Estimates, from a fitted model

For each compound: ML-estimated band-gap energy [electron volts]; ML-estimated heat of formation [eV/atom]; ML-estimated polycrystalline bulk modulus [gigapascals]
Na2S0.03Te0.97 | 2.26, -1.07, 21.3
Ti0.95Mn0.05BrO | 2.04, -2.42, 32.5
K0.6Cs0.4Br | 6.91, -2.06, 14.3
NdAgSeO | 2.20, -2.10, 78
CsLa0.92Nd0.08S2 | 3.61, -2.13, 38.6
Rb2Hg3O4 | 2.57, -0.89, 35.1
KSiS2 | 3.56, -1.21, 20.5
Eu2NiGe2S6O | 1.86, -1.37, 51
MnAgC3N3 | 3.51, 0.24, 25.2
Fe8La10O27 (P1, triclinic) | 2.17, -2.92, 163
Cs3Nb2S10.96O0.04 | 2.04, -1.01, 14.6
Rb2NaSbCl6 | 3.06, -1.69, 17.5
Cd0.4Zn0.6MnN2 | 1.24, -0.25, 137
KCl0.96Br0.04 | 8.18, -2.27, 18.0
ZnZrHoN3 | 2.29, -1.45, 160
Sn3Cd4Tb9CsS21 | 2.13, -1.66, 60